Machine-learning estimates, not calculations

Formula & Theory & Work of interfacial separation [J m⁻²] \\
\hline
Ba$_3$In$_2$O$_6$(001) deposited on CdTe(100) & ML-estimated r2SCAN+rVV10 & 0.54 \\